Surrogate-model predictions

Within estimated r²SCAN+rVV10, Fm-3m TbAs(100) on P-3m1 CaMg2As2(10-11) (remark: this method failed a lab check: work of separation) is found to have an interfacial work of separation of 0.8 J/m^2.

Within estimated r²SCAN+rVV10, Pm-3m BaNbO3(100) on Pmmn CuTe(001) is found to have an interfacial work of separation of 1.2 J/m^2.

Within estimated r²SCAN+rVV10, P6322 nickel nitride (0001) on Cmce cobalt digermanide (111) is found to have an interfacial work of separation of 3.4 J/m^2.

Im-3m tungsten(110) on Pm-3m LaZn(100) was studied in estimated r²SCAN+rVV10, where its interfacial work of separation equals 3.7 J/m^2.

Within estimated r²SCAN+rVV10, Co(0001) on Ti-ended Ti3AlC2(0001) (312 MAX structure) (remark: this method has passed no lab check, and failed one on pairs that react) is found to have an interfacial work of separation of 4.8 J/m^2.

Within estimated r²SCAN+rVV10, Pm-3m MgAg(110) on I4/mcm ditantalum boride (101) is found to have an interfacial work of separation of 2.8 J/m^2.

P-3m1 Ni2In3(01-11) on Cc Cu2SiSe3(010) was studied in estimated r²SCAN+rVV10 (remark: this method failed a lab check: work of separation), where its interfacial work of separation equals 1.1 J/m^2.

P4/nmm Ta2Se(001) on Im-3m Fe(110) was studied in estimated r²SCAN+rVV10, where its interfacial work of separation equals 1.4 J/m^2.

Fm-3m zirconium nitride (100) on P-3m1 SrMg2Sb2(10-11) was studied in estimated r²SCAN+rVV10 (remark: this method failed a lab check: work of separation), where its interfacial work of separation equals 0.9 J/m^2.

P-3m1 Ti2O(10-10) on F-43m ZnSe(110) was studied in estimated r²SCAN+rVV10 (remark: this method failed a lab check: work of separation), where its interfacial work of separation equals 2.4 J/m^2.

Within estimated r²SCAN+rVV10, Pm-3m YbHg(110) on C2221 Y3TaO7(100) (remark: this method failed a lab check: work of separation) is found to have an interfacial work of separation of 1.7 J/m^2.

Within estimated r²SCAN+rVV10, P6/mmm ThNi2(10-10) on R-3m NaHoS2(10-14) (remark: this method failed a lab check: work of separation) is found to have an interfacial work of separation of 1.8 J/m^2.